* Ca2Zn3Ge5Sb10 (space group I-42d), interstitial Sb: ML-HSE06 hybrid DFT (remark: further charges may be stable) transition level ε(1+/0) measured from the VBM 0.4 eV
* BaWO3(SeO3) (space group P21/c), interstitial O: ML-r²SCAN with HSE06 band edges (remark: further charges may be stable) transition level ε(1+/0) measured from the VBM 1.2 eV
* orthorhombic CaH2 (calcium hydride) (space group Pnma, #62), Li interstitial defect: ML-HSE06 hybrid DFT (remark: further charges may be stable) transition level ε(1+/0) measured from the VBM 4.0 eV
* monoclinic W2SnHfY2O12 (space group Pc, #7), O interstitial: ML-r²SCAN with HSE06 band edges (remark: further charges may be stable) transition level ε(1+/0) measured from the VBM 0.6 eV
* tetragonal Cu2K4Te2S (space group P4bm, #100), S on the Cu site: ML-HSE06 hybrid DFT (remark: further charges may be stable) transition level ε(1+/0) measured from the VBM 0.4 eV
* tetragonal CdGeAs2 (cadmium germanium arsenide) (space group I-42d, #122), O atom occupying an As lattice site: ML-r²SCAN+rVV10 with HSE06 band edges (remark: further charges may be stable) transition level ε(1+/0) measured from the VBM 0.3 eV
* monoclinic Y2P2S6 (space group P21/c, #14), Cl atom occupying a S lattice site: ML-r²SCAN with HSE06 band edges (remark: further charges may be stable) transition level ε(1+/0) measured from the VBM 1.8 eV
* orthorhombic C6H3Br3O2 (space group P212121, #19), Br on the H site: ML-r²SCAN with HSE06 band edges (remark: further charges may be stable) transition level ε(1+/0) measured from the VBM 1.1 eV
* monoclinic Ag2SO3 (silver sulphite) (space group P21/c, #14), Cl atom occupying an O lattice site: ML-r²SCAN with HSE06 band edges (remark: further charges may be stable) transition level ε(1+/0) measured from the VBM 1.6 eV
* Cu2WO4 (space group P-1), interstitial H: ML-HSE06 hybrid DFT (remark: further charges may be stable) transition level ε(1+/0) measured from the VBM 1.2 eV
* SrBe2N2 (space group I4/mcm), La on Sr's site: ML-r²SCAN with HSE06 band edges (remark: further charges may be stable) transition level ε(1+/0) measured from the VBM 3.0 eV
* orthorhombic Cd3CaS4 (space group Pmn21, #31), S on the Cd site: ML-HSE06 hybrid DFT (remark: further charges may be stable) transition level ε(1+/0) measured from the VBM 0.9 eV
* cubic In7GeIrO8 (space group F-43m, #216), H interstitial defect: ML-r²SCAN with HSE06 band edges (remark: further charges may be stable) transition level ε(1+/0) measured from the VBM 1.4 eV
* HgBe2S3 (space group Fdd2), S on Hg's site: ML-r²SCAN with HSE06 band edges (remark: further charges may be stable) transition level ε(1+/0) measured from the VBM 0.8 eV
* orthorhombic VZn2N3 (space group Cmc21, #36), Ge atom occupying a Zn lattice site: ML-r²SCAN with HSE06 band edges (remark: further charges may be stable) transition level ε(1+/0) measured from the VBM 2.3 eV
* cubic Ti2Ga2O7 (space group Fd-3m, #227), Ga on the Ti site: ML-HSE06 hybrid DFT (remark: further charges may be stable) transition level ε(1+/0) measured from the VBM 0.6 eV
* cubic InMg2SbO6 (space group Fm-3m, #225), C atom occupying an O lattice site: ML-r²SCAN with HSE06 band edges (remark: further charges may be stable) transition level ε(1+/0) measured from the VBM 2.9 eV
* tetragonal NaCsO (space group I4/mmm, #139), O vacancy: ML-DD-RSH-CAM (remark: further charges may be stable) transition level ε(1+/0) measured from the VBM 3.9 eV
* rhombohedral YAgO2 (space group R-3m, #166), H interstitial defect: ML-HSE06 hybrid DFT (remark: further charges may be stable) transition level ε(1+/0) measured from the VBM 2.5 eV
* trigonal AlGaCu2O4 (space group P-3m1, #164), Si atom occupying a Ga lattice site: ML-DD-RSH-CAM (remark: further charges may be stable) transition level ε(1+/0) measured from the VBM 3.6 eV
* cubic Cd4Te3Se (space group P-43m, #215), In atom occupying a Cd lattice site: ML-HSE06 hybrid DFT (remark: further charges may be stable) transition level ε(1+/0) measured from the VBM 1.4 eV
* monoclinic YTaO4 (yttrium tantalate) (space group P2/c, #13), F atom occupying an O lattice site: ML-HSE06 hybrid DFT (remark: further charges may be stable) transition level ε(1+/0) measured from the VBM 4.7 eV
* rhombohedral BaMg(CO3)2 (barium magnesium carbonate) (space group R-3c, #167), K atom occupying a Ba lattice site: ML-r²SCAN with HSE06 band edges (remark: further charges may be stable) transition level ε(1+/0) measured from the VBM 0.6 eV
* triclinic C15H8ClNO2 (space group P-1, #2), Cl vacancy: ML-HSE06 hybrid DFT (remark: further charges may be stable) transition level ε(1+/0) measured from the VBM 0.8 eV